Estimates, from a fitted model

# ML-estimated bandgap [eV]; ML-estimated formation enthalpy [eV/atom]; ML-estimated Youngs modulus [GPa]; ML-estimated thermal conductivity k [W/mK]
FeRu2CrO6: 0.99 -1.6 206 6.2
SrAg1.84Cu0.16SnS4: 1.67 -0.9 42.4 0.58
Al0.3Li0.7Sb: 0.72 -0.38 46.8 2.37
SrGaNbO5: 3.70 -2.9 138 2.01
MnRuSO6: 1.91 -1.5 82 3.66
NaP2S7Sm: 2.67 -1.0 39.3 0.91
K2.88Rb0.12Ga3Ge7Se20: 2.33 -0.65 35.0 0.72
Sn0.9In0.1Te: 0.26 -0.30 54 1.58
TlYS2: 2.08 -1.7 68 1.46
Bi3TeO5F3: 3.28 -1.7 66 0.86
H2CrS4: 1.66 -0.37 25.7 2.21
Rb2Gd4Tl4Se9: 1.82 -1.5 49.0 0.77
Hg2TiBa2SeS5: 1.90 -1.4 50.0 0.422
Ti7Ca2O16: 3.27 -3.3 206 2.24
TlInS0.06Te1.98: 0.77 -0.40 34.3 0.419
NbGeRu2 (Fm-3m, No. 225): 0.23 -0.50 298 7.4